Surrogate-model predictions

According to surrogate DFT-HSE06, Nb on Hf's site next to interstitial Mn in monoclinic HfO2 [P21/c] (remark: shallow levels aren't counted) has a transition level below conduction band (+4/+3) of 3.81 eV.

According to ML-estimated DFT-HSE06, Ga on Si's site next to Mg on C's site in 4H-SiC [P63mc] has a binding energy (positive if they attract) (Ga_Si(0) + Mg_C(+2) → Ga_Si–Mg_C(+2)) of 1.91 eV.